Machine-learning estimates, not calculations

formula  space group  system  functional  remark  result
4H-SiC  -  Li interstitial defect complexed with Be at the Si position  ML-predicted DFT-HSE06  -  pair binding energy (Be_Si′′ + Li_i• -> (Be_Si-Li_i)′, positive = bound) 2.1 eV
quartz (SiO2)  P3_221  Li interstitial defect complexed with Nb at the Si position  ML-DFT-HSE06  shallow levels aren't counted  E(+/0) - E_VBM 4.59 eV
o-HfO2  Pca2_1  F at the O position complexed with Ca at the Hf position  surrogate DFT-HSE06  -  pair binding energy (Ca_Hf× + F_O• -> (Ca_Hf-F_O)•, positive = bound) 0.55 eV